Estimates, from a fitted model

The room-temperature ML-estimated bulk modulus K of CaFeSbF [Cmme] comes to 61 GPa.
The room-temperature ML-estimated total thermal conductivity of IrBr4 comes to 0.00422 W/(cm K).
The room-temperature ML-estimated bulk modulus K of Tm0.8Er0.2AsO4 comes to 140 GPa.
The room-temperature ML-estimated formation enthalpy per atom of CsPF6 comes to -3.01 eV/at..